Compound	Symmetry	System	Theory	Remark	Result
ML Bi2Se3 contacted by Au(110)	-	-	ML-r2SCAN+rVV10	-	rigid work of separation 0.8 J/m2
Al(100) on top of TbN(100)	-	-	ML-r2SCAN+rVV10	this method failed a lab check	separation work 1.4 J/m2
CaSe2O6F2	P-3, #147	-	ML-r2SCAN+U+rVV10	-	CBM effective mass 0.8 m₀
Sc5In2Si2(010) slab	P-1, #2	-	ML-r2SCAN meta-GGA	-	work function Φ 3.9 eV
CaPt(PO4)2(0001) slab	P-3, #147	-	ML-RPBE	-	Cl adsorption energy (RPBE) 0.9 eV
ZnN	Pm-3m, #221	N–Zn antisite pair, charge: 0	ML-r2SCAN meta-GGA	-	defect formation energy E_form of a closely spaced antisite pair 3.2 eV
MgTa2O6(101) covered by As2Te3(201)	-	-	ML-r2SCAN+rVV10 with HSE06 band edges	-	valence band offset of As2Te3 with respect to MgTa2O6 2.7 eV
CeCaS2(10-11) slab	R-3m, #166	-	ML-r2SCAN+rVV10	-	work function Φ 2.9 eV
Hf2Si2AsTe	P4mm	-	ML-r2SCAN meta-GGA	-	elastic shear modulus 68 GPa
MnAl4HgP2N8(001) slab	P-1, #2	-	ML-r2SCAN meta-GGA	-	ionization energy 4.6 eV
TiMn4Ge2F16	Cm	-	ML-HSE06 hybrid DFT	-	estimated band-gap energy 3.7 eV
La(111)/β-gallia-type Ga2O3(010) interface	-	-	ML-r2SCAN+rVV10 with HSE06 band edges	-	electron Schottky barrier 0.4 eV
Tl2MnNp2S6	C2/m, #12	-	ML-HSE06 hybrid DFT	-	estimated band-gap energy 1.8 eV
Li2Ag4Te3	P-3m1, #164	-	ML-r2SCAN+rVV10	-	CBM effective mass 0.13 m₀
AuAg2	Fm-3m	-	ML-r2SCAN meta-GGA	-	unscreened plasma frequency 8.7 eV
monolayer SnO on CuZn(110)	-	-	ML-r2SCAN+rVV10	-	rigid work of separation 0.9 J/m2
junction between Al0.3125Ga0.6875Sb and In0.9375Ga0.0625As0.125P0.875, coherently strained to (110)-oriented InAs	-	-	ML-HSE06 with spin–orbit coupling	this method failed a lab check	valence band offset of Al0.3125Ga0.6875Sb with respect to In0.9375Ga0.0625As0.125P0.875 0.7 eV
amorphous Co91B6Fe3	-	-	ML-r2SCAN meta-GGA	a learned potential made the glass	material density 8.7 g/cm^3
B8Ni5P16Zr71 amorphous alloy	-	-	ML-r2SCAN meta-GGA	a learned potential made the glass	material density 6.3 g/cm^3
Ag(110) on top of orthorhombic CsPbBr3(010)	-	-	ML-r2SCAN+rVV10	this method failed a lab check	separation work 0.7 J/m2
CsLiIn2I8	P-3	-	ML-r2SCAN+rVV10	-	formation energy from the elements -1.0 eV per atom
Y3Rh2Ge3(100) slab	Cmcm, #63	-	ML-r2SCAN meta-GGA	-	work function Φ 3.9 eV
NaBiSb2F10	Pmn21, #31	-	ML-r2SCAN meta-GGA	-	formation energy from the elements -2.6 eV per atom
RbCu(210) slab	Pm-3m, #221	from the bulk band edges	ML-HSE06 hybrid DFT	-	ionization energy 2.7 eV
ordered BaSe0.25S0.75	P3121, #152	-	ML-r2SCAN meta-GGA	-	bulk modulus K 40 GPa
MgSiO3	Pbca, #61	Mo-for-Si substitution	ML-HSE06 hybrid DFT	further charges may be stable	ε(+/0) − E_v 3.4 eV
Ra2YAlO6	P21/c	-	ML-r2SCAN+U	-	elastic shear modulus 57 GPa
a-Fe19Ge46Se35	-	-	ML-r2SCAN meta-GGA	a learned potential made the glass	static dielectric constant 21
Pm-3m MgAu(100) on F-43m ZnS(100)	-	-	ML-r2SCAN+rVV10	this method failed a lab check	separation work 1.4 J/m2
Au(AsO2)(AsO3)4(11-1) slab	P21/c, #14	-	ML-r2SCAN+rVV10	-	ionization energy 8.3 eV
BaAg2O2(100) slab	I41/amd, #141	-	ML-r2SCAN meta-GGA	-	ionization energy 4.1 eV
a-Ti0.73Sc0.27O1.865	-	-	ML-r2SCAN+rVV10	a learned potential made the glass	formation energy E_f -3.4 eV per atom